# Output of a DFT surrogate for possibly hypothetical materials

## In4Se3S3 (Cc)
ML-r2SCAN+rVV10 shifted to the HSE06 gap results
birefringence in the long-wavelength limit: 0.04

## Cr2ZrAsO8 (Cmmm)
ML-r2SCAN+U results
elastic modulus c66: 46 GPa

## NaCoTiO4 (P21/m)
ML-DFT (r2SCAN) results
atomisation energy per atom including spin-orbit effects: 5.4 eV/atom

## SrSm2NiO (P4/mmm)
ML-r2SCAN+rVV10 results
reflectance (λ = 450 nm): 48 %

## Zn3AsP (P21/c)
ML-r2SCAN+rVV10 shifted to the HSE06 gap results
birefringence value (Δn) at λ = 589 nm: 0.4

## Ba3As14 (P21/c), arsenic-site sulfur (S_As)
ML-r2SCAN+rVV10 with HSE06 band edges results
remark: further charges may be stable
(0/-) thermodynamic transition level below the conduction band edge: 0.5 eV

## Ca18H8N5P2 (P21/m)
ML-r2SCAN+rVV10 results
lowest volume plasmon energy E_p: 6 eV

## BiCo2ScSe6 (Cc)
ML-r2SCAN+U results
max. phonon frequency: 282 cm-1

## Mg6Ga7Sn3Ir3Pd2 (P1)
ML-DFT (r2SCAN) results
B/G: 2.4

## Ba4PC2I2F5 (C2/m)
ML-r2SCAN+rVV10 results
crystal binding energy relative to isolated atoms: 5.3 eV/atom

## MnFe6Pt2 (Cmcm)
ML-DFT (r2SCAN) results
reflectance (λ = 650 nm): 59 %

## Yb8In2Bi (C2/m)
ML-DFT (r2SCAN) results
average sound speed v_avg: 1.7 km s⁻¹

## Co5Pd (Amm2)
ML-DFT (r2SCAN) results
plasma frequency along the direction where it is lowest: 5.9 eV

## Sr6TaGa6Fe2Pd2 (Cmmm)
ML-DFT (r2SCAN) results
elastic modulus c13: 29 GPa

## Zr2CH (P3m1)
ML-DFT (r2SCAN) results
density of states at the Fermi energy: 0.47 per eV per atom

## Fe4Ag3Pt2 (C2/m)
ML-DFT (r2SCAN) results
B/G: 3.3